Surrogate-model predictions

ML-r2SCAN+rVV10 run on TmTl(100)/rhombohedral Ga2O3(01-12) (remark: this method failed a lab check: work of separation) finished: work of separation = 3.35 J/m^2